Surrogate-model predictions

Formula & Symmetry & System & Theory & Remark & Result \\
\hline
monoclinic zirconia & P2_1/c, No. 14 & Cu_Zr–Ti_Zr center & ML-predicted HSE06 & shallow levels aren't counted & trap level Et − Ev (2+/+) 0.32 eV \\
m-hafnium oxide & - & Li_i–Mn_i center & surrogate HSE06 & shallow levels aren't counted & trap level Et − Ev (4+/3+) 1.84 eV \\
ordered crystalline IGZO & - & B_i diffusion, charge state +1 & estimated r2SCAN & - & migration barrier 1.27 eV \\
3C-silicon carbide & F-43m, No. 216 & K_i–Si_i center & estimated HSE06 & - & association energy (isolated defects minus complex) for (K_i-Si_i)^{3+} formed from K_i^{+} + Si_i^{2+} -0.8 eV \\
cassiterite (tin dioxide) & - & Ga_Sn–Co_i center & surrogate HSE06 & shallow levels aren't counted & trap level Et − Ev (+/0) 2.65 eV \\
cubic boron nitride & - & V_N–Na_i center & ML-estimated HSE06 & shallow levels aren't counted & trap level Et − Ev (+/0) 3.21 eV \\
beta-gallium oxide & C2/m, No. 12 & Te_O–Ti_Ga center & ML-HSE06 & - & association energy (isolated defects minus complex) for (Te_O-Ti_Ga)^{+} formed from Te_O^{0} + Ti_Ga^{+} 0.01 eV \\
molybdenite (molybdenum disulfide) & P6_3/mmc, No. 194 & As_S–Ni_i center & ML-predicted HSE06 & - & association energy (isolated defects minus complex) for (As_S-Ni_i)^{-} formed from As_S^{-} + Ni_i^{0} 0.21 eV \\
alpha-quartz silica & P3_221, No. 154 & Ga_Si–Sn_Si center & ML-estimated HSE06 & - & association energy (isolated defects minus complex) for EF at the CBM -1.11 eV \\
zinc-blende boron arsenide & - & Ni_i diffusion, charge state +2 & estimated HSE06 & - & migration barrier 1.75 eV \\
wurtzite ZnO & P63mc & vacancy of Zn next to interstitial Mn & ML-estimated HSE06 & - & association energy (isolated defects minus complex) for neutral pair from neutral constituents 6.1 eV \\
theta-alumina & - & Sb_Al–Cl_i center & ML-predicted HSE06 & shallow levels aren't counted & trap level Et − Ev (3+/2+) 1.1 eV \\
zinc telluride (ZnTe) & - & Nb_Zn–Nb_Zn center & ML-HSE06 & shallow levels aren't counted & trap depth Ec − Et (2+/+) 1.32 eV \\
HZO (HfZrO4) & Pc, No. 7 & W_Hf–Zn_Hf center, an ordered alloy & ML-estimated HSE06 & shallow levels aren't counted & trap level Et − Ev (2+/+) 0.76 eV \\
GeO2 & P42/mnm & In migration by the interstitial mechanism, rutile, charge +1 & ML-estimated r2SCAN & - & migration barrier 0.6 eV \\
zinc-blende ZnS & - & C_S–Si_Zn center & surrogate HSE06 & - & association energy (isolated defects minus complex) for (C_S-Si_Zn)^{+} formed from C_S^{-} + Si_Zn^{2+} 1.76 eV \\
aluminum nitride (AlN) & - & Cl_N–Zr_Al center & surrogate HSE06 & - & association energy (isolated defects minus complex) for (Cl_N-Zr_Al)^{+} formed from Cl_N^{+} + Zr_Al^{0} 1.56 eV \\
zircon-type ZrSiO4 & - & Te_O–V_Si center & ML-estimated HSE06 & - & association energy (isolated defects minus complex) for (Te_O-V_Si)^{2-} formed from Te_O^{0} + V_Si^{2-} 5.04 eV \\
silicon (Si) & - & Co_i–Fe_i center & estimated HSE06 & shallow levels aren't counted & trap level Et − Ev (2+/+) 0.27 eV \\
gallium arsenide (GaAs) & - & S_As–Li_i center & ML-predicted HSE06 & shallow levels aren't counted & trap level Et − Ev (2+/0) 1.14 eV \\
tetragonal strontium titanate & - & Nb_i diffusion, charge state +5 & ML-estimated r2SCAN & - & migration barrier 3.1 eV \\
germanium (Ge) & - & Nb_i diffusion, charge state +1 & ML-predicted r2SCAN & - & migration barrier 1.35 eV \\
rutile (titanium dioxide) & - & Si_O–V_O center & estimated HSE06 & - & association energy (isolated defects minus complex) for (Si_O-V_O)^{+} formed from Si_O^{-} + V_O^{2+} 0.62 eV \\
zinc selenide (ZnSe) & - & antimony–vacancy pair moving on the zinc sublattice, charge state -2 & surrogate r2SCAN & - & migration barrier 1.57 eV \\